Learned estimates of DFT results:

[ML-r2SCAN+U shifted to the HSE06 gap] Sr2Cu2CoGaO7 (Ima2, No. 46): refractive index at 589 nm (along c) = 2.35
[ML-r2SCAN shifted to the HSE06 gap] Cd4Ge2O7(O3) (Imm2, No. 44): refractive index at 589 nm (along c) = 1.82
[ML-r2SCAN+rVV10 shifted to the HSE06 gap] BiAs3Se6 (P21/m): refractive index at 589 nm (along c) = 4.75
[ML-r2SCAN+rVV10 shifted to the HSE06 gap] Cs3YBr6 (P4_2/m, No. 84): refractive index at 589 nm (along c) = 1.76
[ML-r2SCAN shifted to the HSE06 gap] Cs3NaP2O7 (C2221): refractive index at 589 nm (along c) = 1.61
[ML-r2SCAN shifted to the HSE06 gap + spin-orbit coupling] TlBa2FO6 (R3, No. 146): refractive index at 589 nm (along c) = 2.04
[ML-r2SCAN+rVV10 shifted to the HSE06 gap] Tl8Sb4Te3O (P2_12_12_1, No. 19): refractive index at 589 nm (along c) = 4.95
[ML-r2SCAN+rVV10 shifted to the HSE06 gap] Cs3As2Br6F3 (P-6m2, No. 187): refractive index at 589 nm (along c) = 2.01
[ML-r2SCAN+rVV10 shifted to the HSE06 gap] N6H10O6 (C2, No. 5): refractive index at 589 nm (along c) = 1.60
[ML-r2SCAN+rVV10 shifted to the HSE06 gap] Ba2ScAlS5 (P4_3, No. 78): refractive index at 589 nm (along c) = 2.35
[ML-r2SCAN shifted to the HSE06 gap + spin-orbit coupling] Cs2CaI3F (Immm, No. 71): refractive index at 589 nm (along c) = 1.81
[ML-r2SCAN shifted to the HSE06 gap] CaSn4Te5 (I4/m, No. 87): refractive index at 589 nm (along c) = 4.75
[ML-r2SCAN shifted to the HSE06 gap] GdIn31O48 (P2): refractive index at 589 nm (along c) = 2.02
[ML-r2SCAN shifted to the HSE06 gap] BaZr4N6 (P6, No. 168): refractive index at 589 nm (along c) = 2.92
[ML-r2SCAN+U shifted to the HSE06 gap] CoSiTaO6 (P4_2nm, No. 102): refractive index at 589 nm (along c) = 2.36
[ML-r2SCAN shifted to the HSE06 gap] CaAlSnH (P3m1): refractive index at 589 nm (along c) = 4.14
[ML-r2SCAN+U shifted to the HSE06 gap] KBaPbF5 (P-3m1, No. 164): refractive index at 589 nm (along c) = 1.62
[ML-r2SCAN+rVV10 shifted to the HSE06 gap] ordered GaSb0.25P0.75 (P6_3mc, No. 186): refractive index at 589 nm (along c) = 3.64
[ML-r2SCAN+U+rVV10 shifted to the HSE06 gap] KCo2RhBr8 (R-3, No. 148): refractive index at 589 nm (along c) = 2.25
[ML-r2SCAN shifted to the HSE06 gap] Sr3(PO4)2 (strontium orthophosphate) (Amm2, No. 38): refractive index at 589 nm (along c) = 1.67
[ML-r2SCAN shifted to the HSE06 gap] Fr2KGa3F12 (R-3m, No. 166): refractive index at 589 nm (along c) = 1.48
[ML-r2SCAN+rVV10 shifted to the HSE06 gap] Rb2NaGaAs2 (Ibam): refractive index at 589 nm (along c) = 3.35
[ML-r2SCAN+rVV10 shifted to the HSE06 gap] Ga2S3 (gallium sesquisulfide) (Cmc2_1, No. 36): refractive index at 589 nm (along c) = 2.53
[ML-r2SCAN+rVV10 shifted to the HSE06 gap] Ba4Li4Gd3LuTe9Se3 (Cmcm, No. 63): refractive index at 589 nm (along c) = 2.89
[ML-r2SCAN shifted to the HSE06 gap] NaLuO2 (R-3c): refractive index at 589 nm (along c) = 1.77
[ML-r2SCAN+U shifted to the HSE06 gap] RbBiUCl6 (P-31c, No. 163): refractive index at 589 nm (along c) = 1.74
[ML-r2SCAN+rVV10 shifted to the HSE06 gap] CuN4S4Cl2 (Pnma, No. 62): refractive index at 589 nm (along c) = 2.17
[ML-r2SCAN shifted to the HSE06 gap] Fr2C(IO3)6 (R-3, No. 148): refractive index at 589 nm (along c) = 2.03
[ML-r2SCAN+rVV10 shifted to the HSE06 gap] Zn2BeCl6 (C2/c): refractive index at 589 nm (along c) = 1.74
[ML-r2SCAN+rVV10 shifted to the HSE06 gap] chalcopyrite ZnSiSb2: refractive index at 589 nm (along c) = 4.69
[ML-r2SCAN shifted to the HSE06 gap] Na4OsO5 (I4/m, No. 87): refractive index at 589 nm (along c) = 2.16
[ML-r2SCAN shifted to the HSE06 gap] SrLiInP2 (C2/m, No. 12): refractive index at 589 nm (along c) = 3.33